Estimated by a model fitted to DFT

estimated r²SCAN+rVV10 predicts that P63/mmc TaS2(0001) grown on Pm-3m BaZrO3(100) (remark: this method failed a lab check: work of separation) has a work of separation of 0.62 J/m².
estimated r²SCAN+rVV10 predicts that the Al3Sc(111)–Ti2N(110) interface (remark: this method has passed no lab check, and failed one on pairs that react) has a work of separation of 2.96 J/m².
estimated r²SCAN+rVV10 predicts that P63/mmc Tc(10-10) on I23 Bi12SiO20(110) (remark: this method failed a lab check: work of separation) has a work of separation of 2.01 J/m².
estimated r²SCAN+rVV10 predicts that Pm-3m ScAl3(100) grown on Fdd2 Y3Ge5(011) has a work of separation of 2.21 J/m².
estimated r²SCAN+rVV10 gives I41/amd Sn(100) on Pm-3m SrHg(100) a work of separation of 1.54 J/m².
estimated r²SCAN+rVV10 gives P2/c GdTaO4(001) grown on Cmcm InPO4(011) a work of separation of 1.6 J/m².
estimated r²SCAN+rVV10 gives Ni(111) on La2SiO5(−101) (X1 oxyorthosilicate structure) (remark: this method failed a lab check: a work of adhesion's change between two substrates) a work of separation of 1.24 J/m².
estimated r²SCAN+rVV10 gives Fm-3m ThGe(100) grown on Im-3m Li(110) a work of separation of 1.37 J/m².
estimated r²SCAN+rVV10 predicts that Fm-3m VH2(110) grown on P63/mmc Ho(0001) has a work of separation of 2.84 J/m².
estimated r²SCAN+rVV10 predicts that P6/mmm NbAu2(11-20) on C2/c ZrMo2O8(001) (remark: this method failed a lab check: work of separation) has a work of separation of 1.56 J/m².
estimated r²SCAN+rVV10 predicts that P6/mmm AlB2(10-11) grown on Fm-3m Au(111) has a work of separation of 2.16 J/m².
estimated r²SCAN+rVV10 predicts that R-3c Ti2O3(0001) on Pnma PbCl2(001) (remark: this method failed a lab check: work of separation) has a work of separation of 1.01 J/m².
estimated r²SCAN+rVV10 predicts that Cm ScAl3N4(010) [wurtzite (11-20)] grown on Pbam Ca2SnO4(010) has a work of separation of 1.76 J/m².
estimated r²SCAN+rVV10 gives P63/mmc MoTe2(0001) on P42/ncm AuI(001) a work of separation of 0.23 J/m².
estimated r²SCAN+rVV10 predicts that R-3m B6P(01-12) grown on P-3m1 SrMg2N2(0001) has a work of separation of 1.94 J/m².
estimated r²SCAN+rVV10 predicts that R-3m MoB2(10-11) grown on P63/mmc Ru2B3(10-12) has a work of separation of 5.46 J/m².
estimated r²SCAN+rVV10 gives Fm-3m Rh(111) on Im-3m Ta(110) a work of separation of 6.02 J/m².
estimated r²SCAN+rVV10 gives Pnma ZrPtGe(101) grown on Pnma Ru2Si(001) a work of separation of 3.95 J/m².
estimated r²SCAN+rVV10 gives P6/mmm YGa2(0001) on P63mc CdS(11-20) (remark: this method failed a lab check: work of separation) a work of separation of 2.26 J/m².
estimated r²SCAN+rVV10 gives P-6m2 MoP(0001) grown on P-3m1 Ta2C(0001) a work of separation of 6.53 J/m².
estimated r²SCAN+rVV10 gives P63/mmc Zr(0001) grown on Pa-3 PdAs2(110) a work of separation of 3.42 J/m².
estimated r²SCAN+rVV10 gives the Ba(110)–PbO(001) interface (remark: this method failed a lab check: a work of adhesion's change between two substrates) a work of separation of 0.45 J/m².
estimated r²SCAN+rVV10 gives P213 CoSi(110) grown on F-43m TiPtSn(110) (remark: this method failed a lab check: work of separation) a work of separation of 3.52 J/m².
estimated r²SCAN+rVV10 predicts that Fm-3m Li3Sb(110) grown on I4/mmm Sr3Ti2O7(001) has a work of separation of 0.89 J/m².